Learned estimates of DFT results for possibly hypothetical materials (not simulated directly).

[ML-HSE] monoclinic BaYb₂Mo₄O₁₆ (space group C2/c): predicted band gap = 4.40 eV